Estimates, from a fitted model

Columns: ML-estimated bandgap [electronvolts]; ML-estimated Debye temperature θ_D [K]; ML-estimated atomic volume [Å^3]
Cs4HgI6: 3.32 85 48.9
Cs<sub>2</sub>ZnGe<sub>2.95</sub>Si<sub>0.05</sub>Te<sub>8</sub>: 1.07 130 36.4
Br<sub>6</sub>Ba<sub>4</sub>Se: 4.64 170 34.7
SrLaClO2 (Cmcm): 5.20 310 19.92
TlHg<sub>0.15</sub>Pb<sub>0.85</sub>PSe<sub>4</sub>: 1.63 140 27.7
Sn<sub>0.08</sub>Ge<sub>0.92</sub>O<sub>2</sub> (P4<sub>2</sub>/mnm): 4.53 720 9.53
LaNb<sub>3</sub>Ni<sub>3</sub>O<sub>12</sub>: 2.75 500 11.40
AlTa2NO5: 2.81 530 10.88
Bi0.46Sb1.54Se2.79S0.21 (Pnma): 1.02 170 27.0
Tb<sub>6</sub>Hg(PtS<sub>7</sub>)<sub>2</sub>: 1.66 260 21.3
ZnSc2S2.04Se1.96: 1.66 300 22.1
PbTe<sub>0.4</sub>Se<sub>0.6</sub>: 0.24 170 30.4
Gd(AlS<sub>2</sub>)<sub>3</sub>: 2.89 350 20.7
CaSe<sub>0.95</sub>Te<sub>0.05</sub>: 3.97 320 26.3
Sr<sub>3</sub>N<sub>2</sub> (tristrontium dinitride): 0.99 290 22.8
Co<sub>0.15</sub>Zr<sub>0.85</sub>GeTe<sub>4</sub>: 0.49 180 28.8